Neural-network predictions for known or invented materials.

tetragonal Ba2CaMo3O12 [I41/a] by ML-r2SCAN → high-frequency dielectric constant 3.42
PbCd12Zn3S16 [I-43m], Pb on Zn's site, in the growth that favours it most by ML-r2SCAN with HSE06 band edges (remark: further charges may be stable) → E_form (E_F at midgap) 0.49 eV
amorphous Mo52Co33Fe15 by ML-r2SCAN (remark: a learned potential made the glass; the modulus is about 15% above a fully relaxed glass's) → modulus of elasticity in tension 165 GPa
Sr(111) on GeO2(110) (rutile structure) by ML-r2SCAN+rVV10 with HSE06 band edges → n-type barrier height 0.22 eV